Surrogate-model predictions

formula, method, work of separation [J/m²]
Fdd2 PdF4 (100) on P21 Te2O5 (10-1), surrogate r²SCAN+rVV10, 0.92
Pm-3m Ca3SnO (100) on R-3c AlF3 (01-12), surrogate r²SCAN+rVV10, 1.24
P4/nmm NdOBr (001) on I4/mmm Bi2O2Se (112), surrogate r²SCAN+rVV10, 0.26
P-62m Pd2Ge (10-10) on Fm-3m TiN (100), surrogate r²SCAN+rVV10, 1.92
Fm-3m Pt(111) on Pnnm CrB4(100), surrogate r²SCAN+rVV10, 4.57
R-3m Bi2Te2S(0001) on P21/c PrCuS2(001), surrogate r²SCAN+rVV10, 0.27
R-3m Sb2Te3 (0001) on P-3m1 HfSe2 (0001), surrogate r²SCAN+rVV10, 0.24